Machine-learning estimates for known or invented materials (not simulated directly):

Al0.3125Ga0.6875N/Cd0.125Zn0.875O heterostructure, pseudomorphic on ZnO(10−10) by ML-HSE06 + spin-orbit coupling (remark: this method failed a lab check) => valence-band edge of Al0.3125Ga0.6875N above that of Cd0.125Zn0.875O -0.2 eV
La8Ta16Bi5Rh15 (I-4) by ML-r2SCAN => bulk resistivity at room temperature 139 μΩ-cm
intermetallic Ti3Pd(1 1 0) surface (Pm-3n) by ML-r2SCAN => Ead of F using r²SCAN -3.1 eV
monolayer BiOI on VTe2 by ML-r2SCAN+rVV10 => unrelaxed interfacial cleavage energy 0.2 J/m^2
Zn0.6875Mg0.3125S0.4375Se0.5625/In0.375Al0.3125Ga0.3125P heterostructure, pseudomorphic on GaP(001) by ML-HSE06 + spin-orbit coupling (remark: this method failed a lab check) => valence-band edge of Zn0.6875Mg0.3125S0.4375Se0.5625 above that of In0.375Al0.3125Ga0.3125P -0.8 eV
Bi2NiO6 (P42/mnm) by ML-PBE0 => static relative permittivity 14
lead cadmium fluoride Pb2CdF6 (Cmce), (1 0 1) slab by ML-r2SCAN => VBM depth below vacuum 7.3 eV
In4Sb3As (P-43m), In_i diffusion, ion charge: 3, path: the easiest by ML-r2SCAN+rVV10 on a learned potential's paths => migration energy ΔEm 0.7 eV